{"compound": "CaSnO3/KTaxSb1−xO3 (x = 0.25) interface, strained to KTa0.75Nb0.25O3 (001)", "method": "an ML model of a dielectric-dependent hybrid with spin–orbit coupling", "remark": "this method failed a lab check", "CBO (KTa0.25Sb0.75O3 − CaSnO3) [eV]": -1.6}
{"compound": "C4H8K2N4MnO10", "space_group": "P21/c", "system": "(100) surface, from the bulk band edges", "method": "ML-r²SCAN+U+rVV10", "IP [eV]": 4.6}
{"compound": "orthorhombic ScAsS3", "space_group": "#36", "method": "ML-r2SCAN", "effective mass of holes [mₑ]": 0.8}
{"compound": "orthorhombic intermetallic Y4Bi4Pd3Au", "space_group": "#42", "system": "(111) surface plane", "method": "an ML model of the study of adsorption in HSE06 (starting from r²SCAN's structures)", "H adsorption energy (HSE06) [eV]": -0.4}
{"compound": "amorphous In0.37Se0.56S0.07", "method": "ML-r²SCAN+rVV10", "remark": "a learned potential made the glass", "density ρ [g/cm3]": 5.4}
{"compound": "Au3Zn on 3C-SiC(001)", "method": "ML-r²SCAN with HSE06 band edges", "remark": "this method failed a lab check", "Schottky barrier Φ_n [eV]": 0.4}
{"compound": "orthorhombic Rh2Pt5W6Hg2Cd12", "space_group": "#65", "system": "(010) surface plane", "method": "ML-RPBE", "oxygen adsorption energy calculated with the RPBE functional [eV]": 1.9}
{"compound": "XeIF7(110) [I4/m] on Sr2Si(100) [Pnma]", "method": "ML-r²SCAN+rVV10 with HSE06 band edges", "VBO (XeIF7 − Sr2Si) [eV]": -2.7}
{"compound": "1L-ZrSe3 in contact with Mg(0001)", "method": "ML-r²SCAN+rVV10 with HSE06 band edges", "remark": "this method failed a lab check", "Schottky barrier Φ_n [eV]": 0.2}
{"compound": "Nb3Cr8Al", "space_group": "P3m1", "method": "ML-r2SCAN", "bulk elastic modulus [GPa]": 230}
{"compound": "tetragonal La3GeN", "space_group": "#127", "method": "ML-r2SCAN", "free-carrier plasma frequency [eV]": 3.4}
{"compound": "orthorhombic Ca2Zr2ZnP2Se7", "space_group": "#61", "system": "Cl substituting for Se", "method": "ML-DD-RSH-CAM", "remark": "further charges may be stable", "acceptor level (0/1-) above E_v [eV]": 1.3}
{"compound": "1L-GaTe in contact with NiSi2(110)", "method": "ML-r²SCAN+rVV10 with HSE06 band edges", "remark": "this method failed a lab check", "Schottky barrier Φ_n [eV]": 0.9}
{"compound": "cubic Sc2O3 (scandium oxide)", "space_group": "#206", "system": "vacancy-mediated O self-diffusion, ion charge: -2, path: the easiest", "method": "ML-r²SCAN on a learned potential's paths", "E_mig [eV]": 1.0}
{"compound": "YC2 on Si(111), with segregated O", "method": "ML-r2SCAN", "specific interfacial energy [J/m2]": -1.3}
{"compound": "orthorhombic Li3P7 (trilithium heptaphosphide)", "space_group": "#19", "method": "ML-HSE06+D3", "static dielectric constant κ": 11}